Approximate values from a learned model for materials that may not exist (not first-principles results)

We ran ML-r²SCAN on tetragonal NiPt2V (P4/mmm, No. 123) and found that its density is 15.3 g/cm³.
We ran ML-r²SCAN on monoclinic Gd3P3SSe2 (P2/c, No. 13) and found that its magnetisation is 0.001 T.
We ran ML-r²SCAN on Ti2PdCo3Sb3 (Imm2) and found that its net moment is 0.001 μB/atom.
When monoclinic As8H5NiS5 (P21, No. 4) is calculated with ML-r2SCAN+rVV10, the distance to the next valence band of its spin is 0.025 eV.
We ran ML-r2SCAN+rVV10 and HSE06 on orthorhombic Fe2OSe (Pmn21, No. 31) and found that its largest longitudinal g is 75 mV m/N.
When La2CuSn3 (Fmmm) is calculated with ML-r²SCAN, the bulk over shear modulus is 1.66.
When orthorhombic Ag12AlCu2Sn8 (Cmmm, No. 65) is calculated with ML-r²SCAN (remark: probably metallic, and in good metals electrons carry most of the heat), the minimum lattice thermal conductivity is 0.483 W/(m K).
When rhombohedral Co17CuSc3Si (R-3m, No. 166) is calculated with ML-r²SCAN, the Poisson ratio is 0.346.
When Ti3Al5 (Pmmm) is calculated with ML-r²SCAN, the reflectance (450 nm) is 48.5 %.
When orthorhombic Ga2O7Y2Zn (Pnnm, No. 58) is calculated with ML-r2SCAN + spin-orbit coupling, the conduction spin splitting is 0.0 meV.
When the rhombohedral Pt2Te3 (0001)/tetragonal ScVO4 (101) interface, lattice match 2 is calculated with ML-r2SCAN+rVV10 with HSE06 band edges (remark: this method failed a lab check), the hole barrier is 2.52 eV.
We ran ML-r²SCAN on In3Ru4Ge (Pmmm) and found that its states at Fermi level with spin-orbit coupling is 0.65 per eV per atom.